Machine-learning estimates, not calculations

surrogate r2SCAN+rVV10 run on LaMg(100) on a Hf5Al3N(10-10) substrate finished: work per unit area to separate the interface into two free surfaces = 2.29 J/m^2
surrogate r2SCAN+rVV10 run on Cmcm CrB(111) on P4mm BaTiO3(100) (remark: this method failed a lab check: work of separation) finished: work per unit area to separate the interface into two free surfaces = 1.72 J/m^2
surrogate r2SCAN+rVV10 run on O-terminated PtCoO2(0001) with a CoAl(110) overlayer (remark: this method has passed no lab check, and failed one on pairs that react) finished: reversible work per unit area to separate the interface into two free surfaces = 3.74 J/m^2
surrogate r2SCAN+rVV10 run on WB2(0001) on a cubic TaN(100) substrate finished: work per unit area to separate the interface into two free surfaces = 3.95 J/m^2
surrogate r2SCAN+rVV10 run on Sb2Te(0001) on a V3Ge(111) substrate finished: work per unit area to separate the interface into two free surfaces = 2.52 J/m^2
surrogate r2SCAN+rVV10 run on I4/mmm NbGa3(112) on P21/c Bi2O3(010) (remark: this method failed a lab check: work of separation) finished: work per unit area to separate the interface into two free surfaces = 0.84 J/m^2
surrogate r2SCAN+rVV10 run on Fd-3m LaPt2(110) on P6/mmm ZrB2(0001) finished: work per unit area to separate the interface into two free surfaces = 4.09 J/m^2
surrogate r2SCAN+rVV10 run on MgAl2O4(110) on a Sr2SnS4(100) substrate finished: work per unit area to separate the interface into two free surfaces = 0.66 J/m^2
surrogate r2SCAN+rVV10 run on Pt(111) on a PdTe2(0001) substrate finished: work per unit area to separate the interface into two free surfaces = 2.1 J/m^2
surrogate r2SCAN+rVV10 run on Ba(110) on BeAl2O4(100) (olivine structure) (remark: this method failed a lab check: a work of adhesion's change between two substrates) finished: reversible work per unit area to separate the interface into two free surfaces = 2.03 J/m^2
surrogate r2SCAN+rVV10 run on Pr2O2S(0001) on a Si(110) substrate finished: work per unit area to separate the interface into two free surfaces = 1.25 J/m^2
surrogate r2SCAN+rVV10 run on SrPd2(100) on a RuAs2(101) substrate (remark: this method failed a lab check: work of separation) finished: work per unit area to separate the interface into two free surfaces = 2.29 J/m^2
surrogate r2SCAN+rVV10 run on tungsten carbide-structured TaN(10−10) with an Y(0001) overlayer (remark: this method has passed no lab check, and failed one on pairs that react) finished: reversible work per unit area to separate the interface into two free surfaces = 3.18 J/m^2
surrogate r2SCAN+rVV10 run on R3m InSe(0001) on Pm-3m RbAu(110) finished: work per unit area to separate the interface into two free surfaces = 0.3 J/m^2
surrogate r2SCAN+rVV10 run on Fm-3m HfN(100) on P41212 Ti5Si4(100) finished: work per unit area to separate the interface into two free surfaces = 2.68 J/m^2
surrogate r2SCAN+rVV10 run on OsO2(101) with a Cu(001) overlayer (remark: this method has passed no lab check, and failed one on pairs that react) finished: reversible work per unit area to separate the interface into two free surfaces = 1.99 J/m^2
surrogate r2SCAN+rVV10 run on AlN(11-20) on a MnF2(100) substrate finished: work per unit area to separate the interface into two free surfaces = 1.77 J/m^2
surrogate r2SCAN+rVV10 run on RuAl(100) on an OsP2(010) substrate (remark: this method failed a lab check: work of separation) finished: work per unit area to separate the interface into two free surfaces = 4.72 J/m^2
surrogate r2SCAN+rVV10 run on P-3m1 SrZn2As2(10-11) on Fm-3m MgS(100) finished: work per unit area to separate the interface into two free surfaces = 0.39 J/m^2
surrogate r2SCAN+rVV10 run on Fd-3m ZrMo2(100) on Fm-3m KBr(100) (remark: this method failed a lab check: work of separation) finished: work per unit area to separate the interface into two free surfaces = 0.68 J/m^2
surrogate r2SCAN+rVV10 run on I4/mcm W5Si3(101) on R-3m Ba3P2O8(0001) (remark: this method failed a lab check: work of separation) finished: work per unit area to separate the interface into two free surfaces = 0.79 J/m^2
surrogate r2SCAN+rVV10 run on Ni3Se2(01-12) on a Ni3Sn4(001) substrate finished: work per unit area to separate the interface into two free surfaces = 1.32 J/m^2
surrogate r2SCAN+rVV10 run on Os(0001) on a LaRu2(111) substrate finished: work per unit area to separate the interface into two free surfaces = 3.54 J/m^2
surrogate r2SCAN+rVV10 run on β-Co(100) on a MgTiO3(01-12) substrate (remark: this method failed a lab check: work of separation) finished: work per unit area to separate the interface into two free surfaces = 1.38 J/m^2